Estimates for ideal, clean interfaces

According to ML-estimated r2SCAN+rVV10, a hexagonal Mg(0001)/C15 ScNi2(111) stack has a work of separation W_sep of 2.7 J m⁻².

At the ML-estimated r2SCAN+rVV10 level, a hexagonal Zr5Ge3(10-10)/rhombohedral KDyS2(10-14) stack (remark: this method failed a lab check: work of separation) shows a work of separation W_sep of 1.57 J m⁻².

At the ML-estimated r2SCAN+rVV10 level, an orthorhombic ZrSi(111)/hexagonal HfB2(10-11) stack shows a work of separation W_sep of 3.35 J m⁻².

According to ML-estimated r2SCAN+rVV10, the Ir(001)/TiC(110) (rock salt type) interface (remark: this method has passed no lab check, and failed one on pairs that react) has a work of separation W_sep of 5.67 J m⁻².

At the ML-estimated r2SCAN+rVV10 level, an antifluorite Rh2P(110)/hexagonal Re(10-11) stack shows a work of separation W_sep of 4.64 J m⁻².

At the ML-estimated r2SCAN+rVV10 level, a CsCl-type NdCd(110)/orthorhombic PbO(100) stack (remark: this method failed a lab check: work of separation) shows a work of separation W_sep of 0.8 J m⁻².

At the ML-estimated r2SCAN+rVV10 level, P6/mmm YCu5(0001) on Fm-3m ScS(100) shows a work of separation W_sep of 1.45 J m⁻².

According to ML-estimated r2SCAN+rVV10, F-43m ZnS(110) on C2/c BiVO4(010) has a work of separation W_sep of 0.61 J m⁻².

At the ML-estimated r2SCAN+rVV10 level, a tetragonal Ta5Ge3(110)/rock-salt LiI(110) stack (remark: this method failed a lab check: work of separation) shows a work of separation W_sep of 0.89 J m⁻².

At the ML-estimated r2SCAN+rVV10 level, a hexagonal WB2(0001)/rhombohedral Ni3C(01-12) stack shows a work of separation W_sep of 5.23 J m⁻².

According to ML-estimated r2SCAN+rVV10, a hexagonal NbB2(0001)/rhombohedral PdCoO2(01-12) stack has a work of separation W_sep of 3.98 J m⁻².

According to ML-estimated r2SCAN+rVV10, Cmcm TiSi2(010) on Fm-3m PaAs(100) has a work of separation W_sep of 2.34 J m⁻².

According to ML-estimated r2SCAN+rVV10, the Sb(0001)/TaN-terminated Ta2N(11−21) (ε-Fe2N type) interface (remark: this method has passed no lab check, and failed one on pairs that react) has a work of separation W_sep of 1.77 J m⁻².

At the ML-estimated r2SCAN+rVV10 level, P-3m1 Ni2In3(0001) on P-3m1 Co2AlSi2(0001) shows a work of separation W_sep of 2.03 J m⁻².

According to ML-estimated r2SCAN+rVV10, the Rh(111)/ZrSi2(001) (C49 type) interface (remark: this method has passed no lab check, and failed one on pairs that react) has a work of separation W_sep of 4.49 J m⁻².

At the ML-estimated r2SCAN+rVV10 level, I4/m Ga2Te5(101) on P-3m1 Sm2O2Se(01-11) shows a work of separation W_sep of 0.37 J m⁻².

At the ML-estimated r2SCAN+rVV10 level, R-3m Bi4Se3(0001) on P63mc ZnS(10-10) (remark: this method failed a lab check: work of separation) shows a work of separation W_sep of 0.34 J m⁻².

According to ML-estimated r2SCAN+rVV10, a rhombohedral As(0001)/hexagonal TaSi2(10-10) stack has a work of separation W_sep of 1.46 J m⁻².

According to ML-estimated r2SCAN+rVV10, the Ni(001)/Ti5Si3(10−10) (Mn5Si3 type) interface (remark: this method has passed no lab check, and failed one on pairs that react) has a work of separation W_sep of 5.2 J m⁻².

According to ML-estimated r2SCAN+rVV10, Pm-3m LaCd(100) on F-43m GaAs(110) (remark: this method failed a lab check: work of separation) has a work of separation W_sep of 2.07 J m⁻².

At the ML-estimated r2SCAN+rVV10 level, a cubic PtSn2(110)/cubic Ir(100) stack shows a work of separation W_sep of 3.42 J m⁻².

According to ML-estimated r2SCAN+rVV10, a bcc Ra(100)/rock-salt LiI(100) stack (remark: this method failed a lab check: work of separation) has a work of separation W_sep of 0.36 J m⁻².

According to ML-estimated r2SCAN+rVV10, Cmcm ZrSi(111) on P4mm PbTiO3(210) (remark: this method failed a lab check: work of separation) has a work of separation W_sep of 1.64 J m⁻².

At the ML-estimated r2SCAN+rVV10 level, an orthorhombic CoGe2(111)/TaN(10-10) [P-6m2] stack shows a work of separation W_sep of 1.41 J m⁻².

At the ML-estimated r2SCAN+rVV10 level, a cubic TiIr3(100)/foordite SnNb2O6(100) stack (remark: this method failed a lab check: work of separation) shows a work of separation W_sep of 1.39 J m⁻².

At the ML-estimated r2SCAN+rVV10 level, the Sn(100)/TiC(110) (rock salt type) interface (remark: this method has passed no lab check, and failed one on pairs that react) shows a work of separation W_sep of 2.51 J m⁻².

According to ML-estimated r2SCAN+rVV10, Fm-3m ScS(100) on Cmcm ZrSi2(001) has a work of separation W_sep of 1.73 J m⁻².

At the ML-estimated r2SCAN+rVV10 level, an orthorhombic Cu3Sn(100)/L12 NbIr3(110) stack shows a work of separation W_sep of 3.85 J m⁻².

At the ML-estimated r2SCAN+rVV10 level, P63mc AlN(10-10) on I4/mmm Ba4As2O(101) shows a work of separation W_sep of 1.44 J m⁻².

At the ML-estimated r2SCAN+rVV10 level, a hexagonal NbAu2(10-10)/orthorhombic BiTi8O7(010) stack shows a work of separation W_sep of 3.03 J m⁻².

According to ML-estimated r2SCAN+rVV10, a hexagonal Mo2GaC(10-12)/L10 NbIr(110) stack has a work of separation W_sep of 4.3 J m⁻².

At the ML-estimated r2SCAN+rVV10 level, Fm-3m YP(100) on P63/mmc Ru(0001) shows a work of separation W_sep of 2.65 J m⁻².